ML-r²SCAN+rVV10 gives Pnma SrY2O4(100) covered by P-3m1 Nd2O3(0001), coincidence cell 2 an interface dipole (ID) of 1.24 eV.
ML-DFT-r2SCAN predicts that Ba2Pd4GaSn in #166 has an imaginary part of the interband dielectric function at 1.5 eV of 10.5.
ML-r²SCAN shifted to the HSE06 gap predicts that WRe3ON7H4 in #166 has an ideal solar conversion efficiency of a 0.5 micron thick PV cell without phonon-assisted absorption of 14.3 %.
ML-r²SCAN+rVV10 gives Cs2CdI3F in #71 an energy separation between the two highest valence bands of 0.023 eV.
ML-r²SCAN with spin–orbit coupling predicts that LuSeI in Pmmn has a spin-splitting coefficient α_VB of 0.0000 eV Å.
ML-DFT-r2SCAN gives La3Ni18Ge8PRh in #157 an interband ε_2 averaged over 800–2500 nm of 43.3.
ML-r²SCAN+rVV10 predicts that BaMg5Cd3Sb6 in #72 (at T = 300 K) has a lattice thermal diffusivity of 0.56 mm²/s.
ML-r²SCAN+rVV10 shifted to the HSE06 gap gives C24H26N4Ni2O16 in P-1 a birefringence Δn at 589 nm of 0.41.
ML-r²SCAN with HSE06 band edges gives an indium-on-osmium substitution in Os3Ga2Sb5 in #217 (defect formation energy minimized over growth conditions) (remark: further charges may be stable) an energy of formation for net charge 0 with the electron chemical potential at the VBM of 2.33 eV.
ML-DFT-r2SCAN gives Ba2Sr8Fe6Pd6Au9 in #12 a lowest plasmon excitation energy of 9.2 eV.
ML-DFT-r2SCAN predicts that Sr4Ge5Bi3Ru6Rh4 in #10 has a spectral reflectance R(λ) at 550 nm of 48.6 %.
ML-DFT-r2SCAN gives RhNi3Si4 in #6 an energy of cohesion of 5.31 eV atom⁻¹.
ML-r²SCAN with spin–orbit coupling predicts that C12H16MgEu8 in #14 has a SOC-induced spin-splitting parameter α (conduction band) of 0.0000 eV Å.
ML-DFT-r2SCAN gives Y8CAs3S4 in #166 a λ_dip (reflectance) of 679 nm.
ML-DFT-r2SCAN gives BaMgPt2O6 in #12 (at T = 300 K) an anharmonic phonon linewidth as a percentage of phonon frequency (weighted by heat capacity) of 1.05.
ML-r²SCAN+rVV10 gives R-3m Sb2Te3(0001) covered by P-3m1 SrMg2Sb2(0001) an interface dipole (ID) of -0.16 eV.
ML-DFT-r2SCAN predicts that Na2HgSiSe2S2 in #9 has an elastic tensor component C13 of 21 GPa.
ML-DFT-r2SCAN predicts that Yb4Ni13C4 in #65 has a σ_abs/V for a small spherical nanoparticle in water at λ = 700–1350 nm of 5.72 μm²/μm³.
ML-r²SCAN+rVV10 and r²SCAN predicts that Zn4Te3S in R3m has a max. energy harvesting FoM of 0.02 GPa.
ML-DFT-r2SCAN predicts that LaRuIn5 in P4/mmm has a bulk-to-shear modulus ratio of 1.74.
ML-DFT-r2SCAN predicts that CaSrTa2O7 in Immm has an electron Fröhlich coupling constant of 2.77.
ML-DFT-r2SCAN predicts that La2Si6Sn3 in #189 has a K of 67 GPa.
ML-DFT-r2SCAN gives SrMgRu2Ge2 in #99 a speed of longitudinal sound waves of 4.40 km/s.
ML-DFT-r2SCAN predicts that TbPt2Ge3 in #12 has a Re(ε) at 633 nm of 3.0.